Task: estimate the ML-DFT (r2SCAN) result for La3Cu3Ge7 (space group Amm2).
Answer: absorptive part of the interband relative permittivity at 0.75 eV 47.7

Q: What does ML-DFT (r2SCAN) give for tetragonal Ga1 N1 Sb1 Sr2 (space group P4/mmm, no. 123)?
A: The absorptive part of the interband relative permittivity at 0.75 eV is 2.97.

Q: What does ML-DFT (r2SCAN) give for tetragonal Rh7 Sb1 Si2 (space group I4/mmm, no. 139)?
A: The absorptive part of the interband relative permittivity at 0.75 eV is 59.

Task: estimate the ML-DFT (r2SCAN) result for rhombohedral Al2 Ca3 Mo7 (space group R-3m, no. 166).
Answer: absorptive part of the interband relative permittivity at 0.75 eV 58

Task: estimate the ML-r2SCAN+rVV10 result for hexagonal O1 Sb3 Te3 (space group P6₃/m, no. 176).
Answer: absorptive part of the interband relative permittivity at 0.75 eV 16.2

Task: estimate the ML-DFT (r2SCAN) result for Sr2SSn (space group P21/m).
Answer: absorptive part of the interband relative permittivity at 0.75 eV 4.41

Q: What does ML-DFT (r2SCAN) give for trigonal Sb1 Sc2 Zr2 (space group P-3m1, no. 164)?
A: The absorptive part of the interband relative permittivity at 0.75 eV is 39.1.

Task: estimate the ML-DFT (r2SCAN) result for cubic Ga16 Pt7 Sc6 (space group Fm-3m, no. 225).
Answer: absorptive part of the interband relative permittivity at 0.75 eV 40.3

Q: What does ML-DFT (r2SCAN) give for tetragonal Mg1 Ni8 (space group I4/mmm, no. 139)?
A: The absorptive part of the interband relative permittivity at 0.75 eV is 53.

Task: estimate the ML-DFT (r2SCAN) result for MgTi2Sn2Pd6 (space group Cm).
Answer: absorptive part of the interband relative permittivity at 0.75 eV 43.1

Task: estimate the ML-DFT (r2SCAN) result for monoclinic Ga2 Rh1 Si2 (space group C2/m, no. 12).
Answer: absorptive part of the interband relative permittivity at 0.75 eV 34.3

Task: estimate the ML-DFT (r2SCAN) result for hexagonal Ga2 La1 Rh3 (space group P6/mmm, no. 191).
Answer: absorptive part of the interband relative permittivity at 0.75 eV 34.3